Estimates from a network trained on simulations for real and hypothetical materials:

monoclinic La₂CaVO₆ [No. 14] by ML-r²SCAN+U shifted to the HSE06 gap => α at 589 nm (direct transitions only) 0.0 per μm
Li2Al2Se3S [C2], F on S's site, in the growth that favours it most by ML-r²SCAN with HSE06 band edges (remark: further charges may be stable) => defect formation energy at the valence band maximum (q = +1) -0.65 eV